compound	theory	remark	electron barrier from the first layer into the second [eV]
Ge₀.₈₄₃₇₅Si₀.₁₅₆₂₅/ZnTe heterostructure (substrate: InP(001))	ML-HSE06 + spin-orbit coupling	this method failed a lab check	1.02
Ga₀.₅In₀.₅As/Al₀.₄₃₇₅In₀.₅₆₂₅As heterostructure (substrate: In₀.₂₅Al₀.₇₅As(001))	ML-HSE06 + spin-orbit coupling	this method failed a lab check	0.40
Ge₀.₀₆₂₅Si₀.₉₃₇₅/Si₀.₈₇₅Ge₀.₀₃₁₂₅Sn₀.₀₉₃₇₅ heterostructure (substrate: Si₀.₇₁₈₇₅Ge₀.₂₈₁₂₅(001))	ML-HSE06 + spin-orbit coupling	this method failed a lab check	0.11
Si0.71875Ge0.28125/Si0.40625Ge0.59375 on Si0.95Ge0.05(110)	ML-HSE06 + spin-orbit coupling	this method failed a lab check	0.07
CdS/In₀.₅₆₂₅Al₀.₂₅Ga₀.₁₈₇₅As heterostructure (substrate: Zn₀.₁₂₅Cd₀.₈₇₅Se(001))	ML-HSE06 + spin-orbit coupling	this method failed a lab check	0.05
Ge/MgSe on Si0.5Ge0.5(001)	ML-HSE06 + spin-orbit coupling	this method failed a lab check	0.22
Ge₀.₇₈₁₂₅Si₀.₂₁₈₇₅/GaAs heterostructure (substrate: GaAs(001))	ML-HSE06 + spin-orbit coupling	this method failed a lab check	-0.01
Ga₀.₈₇₅Al₀.₁₂₅As/GaAs heterostructure (substrate: Al₀.₅₆₂₅Ga₀.₄₃₇₅P(001))	ML-HSE06 + spin-orbit coupling	this method failed a lab check	-0.03
Hg0.5Cd0.5S/InP0.5Sb0.5 on InP(001)	ML-HSE06 + spin-orbit coupling	this method failed a lab check	0.70
InP/In0.25Al0.6875Ga0.0625As on InP(110)	ML-HSE06 + spin-orbit coupling	this method failed a lab check	0.40
Ga₀.₁₈₇₅In₀.₈₁₂₅As/Cd₀.₈₇₅Zn₀.₁₂₅Se heterostructure (substrate: GaSb(001))	ML-HSE06 + spin-orbit coupling	this method failed a lab check	0.36
In0.5Ga0.5As/In0.9375Ga0.0625P on GaSb(001)	ML-HSE06 + spin-orbit coupling	this method failed a lab check	0.38
InP₀.₃₇₅As₀.₆₂₅/In₀.₄₃₇₅Al₀.₅₆₂₅As₀.₇₅Sb₀.₂₅ heterostructure (substrate: InP(110))	ML-HSE06 + spin-orbit coupling	this method failed a lab check	0.63
Al₀.₉₃₇₅In₀.₀₆₂₅P/GaP heterostructure (substrate: InAs(001))	ML-HSE06 + spin-orbit coupling	this method failed a lab check	-0.12
Ga₀.₂₅In₀.₇₅As/GaP₀.₈₁₂₅As₀.₁₈₇₅ heterostructure (substrate: GaSb(001))	ML-HSE06 + spin-orbit coupling	this method failed a lab check	0.36
In₀.₁₂₅Al₀.₈₇₅As₀.₂₅P₀.₇₅/Al₀.₁₂₅Ga₀.₈₇₅As₀.₅P₀.₅ heterostructure (substrate: GaAs₀.₇₅P₀.₂₅(110))	ML-HSE06 + spin-orbit coupling	this method failed a lab check	0.39
In₀.₅Al₀.₅As₀.₆₂₅Sb₀.₃₇₅/Ga₀.₈₇₅In₀.₁₂₅As heterostructure (substrate: InAs(001))	ML-HSE06 + spin-orbit coupling	this method failed a lab check	-0.64
Zn₀.₉₃₇₅Cd₀.₀₆₂₅S₀.₃₇₅Te₀.₆₂₅/Ga₀.₃₇₅In₀.₆₂₅As heterostructure (substrate: InP(110))	ML-HSE06 + spin-orbit coupling	this method failed a lab check	-0.84
Al₀.₄₃₇₅In₀.₅₆₂₅As/GaP heterostructure (substrate: BiSb(001))	ML-HSE06 + spin-orbit coupling	this method failed a lab check	-0.26
ZnO/In0.25Al0.1875Ga0.5625N on Al0.1875Ga0.8125N(0001)	ML-HSE06 + spin-orbit coupling	this method failed a lab check	-0.09
ZnTe₀.₆₈₇₅Se₀.₃₁₂₅/Cd₀.₃₁₂₅Mg₀.₆₈₇₅S₀.₈₇₅Te₀.₁₂₅ heterostructure (substrate: InP(001))	ML-HSE06 + spin-orbit coupling	this method failed a lab check	-0.32
Ga₀.₃₇₅Al₀.₆₂₅Sb/Al₀.₃₇₅In₀.₆₂₅As heterostructure (substrate: ZnTe(001))	ML-HSE06 + spin-orbit coupling	this method failed a lab check	-0.89
Zn₀.₆₂₅Mg₀.₃₇₅S₀.₉₃₇₅Te₀.₀₆₂₅/Al₀.₅₆₂₅Ga₀.₄₃₇₅As₀.₇₅P₀.₂₅ heterostructure (substrate: InP(001))	ML-HSE06 + spin-orbit coupling	this method failed a lab check	-0.06
Ga₀.₈₇₅In₀.₁₂₅Sb/Hg₀.₃₁₂₅Zn₀.₆₈₇₅Se₀.₁₂₅Te₀.₈₇₅ heterostructure (substrate: InAs(001))	ML-HSE06 + spin-orbit coupling	this method failed a lab check	-0.01
Ga₀.₅In₀.₅As/In₀.₂₅Al₀.₇₅As₀.₂₅Sb₀.₇₅ heterostructure (substrate: InAs(001))	ML-HSE06 + spin-orbit coupling	this method failed a lab check	1.26
In0.1875Ga0.8125As/In0.5625Al0.0625Ga0.375As0.5625P0.4375 on GaAs(001)	ML-HSE06 + spin-orbit coupling	this method failed a lab check	0.05
In₀.₂₅Al₀.₅Ga₀.₂₅Sb/InP heterostructure (substrate: GaSb(001))	ML-HSE06 + spin-orbit coupling	this method failed a lab check	-0.88
GaAs/In₀.₁₂₅Ga₀.₈₇₅As₀.₇₅P₀.₂₅ heterostructure (substrate: InP(001))	ML-HSE06 + spin-orbit coupling	this method failed a lab check	0.03
In₀.₃₁₂₅Ga₀.₆₈₇₅As₀.₆₈₇₅P₀.₃₁₂₅/Al₀.₆₈₇₅In₀.₃₁₂₅As heterostructure (substrate: In₀.₁₂₅Ga₀.₈₇₅As(001))	ML-HSE06 + spin-orbit coupling	this method failed a lab check	0.47
InP/AlAs0.8125P0.125Sb0.0625 on InP(001)	ML-HSE06 + spin-orbit coupling	this method failed a lab check	0.27
In₀.₉₃₇₅Al₀.₀₆₂₅As₀.₁₈₇₅P₀.₈₁₂₅/Al₀.₅In₀.₅As heterostructure (substrate: InP(110))	ML-HSE06 + spin-orbit coupling	this method failed a lab check	0.22
GaSb/Al₀.₅Ga₀.₅As₀.₁₂₅Sb₀.₈₇₅ heterostructure (substrate: Al₀.₁₂₅Ga₀.₈₇₅Sb(001))	ML-HSE06 + spin-orbit coupling	this method failed a lab check	0.32